{"compound": "Sr8W7N24Te", "space_group": "P1", "method": "ML-HSE06 hybrid DFT", "estimated band gap [eV]": 1.83}
{"compound": "Ag2ZnGa", "space_group": "R3m", "method": "ML-r2SCAN meta-GGA", "estimated band gap [eV]": 0.00}
{"compound": "Nd2O12S3 (0 0 1) surface", "space_group": "C2/c", "system": "from the bulk band edges", "method": "ML-HSE06 hybrid DFT", "remark": "4f levels left out", "ionization potential [eV]": 9.11}
{"compound": "O6Sc2U", "space_group": "P-31m", "method": "ML-r2SCAN+U and HSE06", "electronic permittivity": 4.76}
{"compound": "MgTi on amorphous ZrO2", "method": "ML-r2SCAN meta-GGA", "remark": "a learned potential made the glass; this method failed a lab check", "effective work function [eV]": 3.59}
{"compound": "Sc3PdSi3", "space_group": "Pnma", "system": "(100) surface", "method": "ML-DFT-LDA", "work function [eV]": 3.68}
{"compound": "amorphous 34.2Al2O3–47TiO2–18.8MgO (mol%)", "method": "ML-r2SCAN meta-GGA", "remark": "a learned potential made the glass", "static dielectric constant": 14.4}
{"compound": "P63/mmc MoS2(0001) on R-3m B6O(01-12)", "method": "ML-r2SCAN+rVV10 with HSE06 band edges", "valence offset (film less substrate) [eV]": 0.95}
{"compound": "CePuTl2O7", "space_group": "Pn-3m", "method": "ML-r2SCAN meta-GGA", "energy of formation [eV per atom]": -2.30}
{"compound": "InGaSb2(001) [P-4m2] [zincblende (100)]/HgI2(001) [P4_2/nmc]", "method": "ML-r2SCAN+rVV10 with HSE06 band edges", "valence offset (film less substrate) [eV]": 1.90}
{"compound": "Mg9N8Sb4Tc3", "space_group": "Pmn2_1", "method": "ML-r2SCAN meta-GGA", "shear modulus [GPa]": 46.2}
{"compound": "Sr2CrCu2GaO7", "space_group": "Ima2", "method": "ML-r2SCAN meta-GGA", "mean electron mass [electron masses]": 2.36}
{"compound": "Ga4In2OsTi3", "space_group": "P-4m2", "method": "ML-r2SCAN meta-GGA", "shear modulus [GPa]": 53}
{"compound": "Be14Se19Sn3Zn2", "space_group": "P-1", "method": "ML-r2SCAN and PBEsol+U", "electronic permittivity": 7.58}
{"compound": "FeMg(CN2)N", "space_group": "R3m", "method": "ML-r2SCAN meta-GGA", "static permittivity": 13.9}
{"compound": "film of amorphous In0.7Al0.3O1.5 on GaN", "method": "ML-r2SCAN with hybrid band edges", "remark": "a learned potential made the glass; this method failed a lab check", "electron barrier [eV]": -0.94}
{"compound": "Cd3Cu3GeIr2O12", "space_group": "P-1", "system": "(011) surface", "method": "ML-BEEF-vdW, on RPBE's structures", "adsorption energy of H by BEEF-vdW [eV]": -1.11}
{"compound": "amorphous Si86B14 oxynitride with 83% N", "method": "ML-r2SCAN+rVV10", "remark": "a learned potential made the glass", "density [g/cm³]": 2.88}
{"compound": "Ga2GeSe4", "space_group": "Cccm", "method": "ML-r2SCANh", "electronic permittivity": 9.6}
{"compound": "monolayer α-In2Se3 (tetrahedral In down) in contact with Hf(10-10)", "method": "ML-r2SCAN+rVV10 with HSE06 band edges", "remark": "this method failed a lab check", "electron barrier [eV]": 0.40}
{"compound": "Li2CN2(101) [I4/mmm]/Si(110) [Fd-3m]", "method": "ML-r2SCAN+rVV10 with HSE06 band edges", "valence offset (film less substrate) [eV]": -2.06}
{"compound": "Ge2P2S6", "space_group": "Pc", "method": "ML-HSE06 hybrid DFT", "estimated band gap [eV]": 2.92}
{"compound": "CaCu2", "space_group": "C2/m", "method": "ML-r2SCAN meta-GGA", "energy of formation [eV per atom]": -0.09}
{"compound": "NbO(AsO4)", "space_group": "C2/c", "system": "neutral O vacancy, O-rich", "method": "ML-r2SCAN meta-GGA", "defect formation energy [eV]": 2.21}